ML estimates for known or invented materials.

We ran ML-HSE06 with spin–orbit coupling on In0.1875Al0.0625Ga0.75As0.4375P0.5625/In0.5Al0.1875Ga0.3125P on In0.2325Ga0.7675As(001) (remark: this method failed a lab check) and found that its hole barrier from the first layer into the second is 0.3 eV. When the Ni(001)/Si-terminated Ti3SiC2(0001) interface is calculated with ML-r²SCAN+rVV10 (remark: this method failed a lab check), the work of separation is 4.8 J/m². We ran ML-r2SCAN on Au/Si site exchange in Au5Si2Bi2 (P-1) (charge: 0) and found that its energy to exchange two nearby atoms is 0.6 eV. We ran ML-r²SCAN with HSE06's shift on amorphous Al63Zr19Ti9Si9 oxynitride with 25% N (remark: a learned potential made the glass; this method failed a lab check) and found that its estimated Tauc gap is 3.8 eV. We ran ML-HSE06 with spin–orbit coupling on a Hg0.5Cd0.5S/In0.375Al0.5Ga0.125Sb heterostructure, coherently strained to (001)-oriented InP (remark: this method failed a lab check) and found that its hole barrier from the first layer into the second is -1.6 eV. When non-crystalline Se38Ge37S15Te10 is calculated with ML-r2SCAN (remark: a learned potential made the glass), the static dielectric constant is 12. When Ge3O3N2 (Amm2) is calculated with ML-HSE06, the formation energy is -0.9 eV/atom. We ran ML-r²SCANh on Ca3In2Sn3O12 (Ia-3d) and found that its electronic permittivity is 3.5. We ran ML-r²SCAN+rVV10 on amorphous Ge14Se53Nb33 (remark: a learned potential made the glass) and found that its Young's modulus is 46 GPa. When Rh(111)/single-layer Bi2Te3 is calculated with ML-r²SCAN+rVV10 with HSE06 band edges (remark: this method failed a lab check), the electron barrier is -0.6 eV. We ran ML-r2SCAN on AgGeHS3 (P2_1/c) and found that its bulk modulus is 18 GPa. We ran ML-HSE06 on KTlThSeS2 (Cmcm) and found that its estimated band gap is 2.7 eV.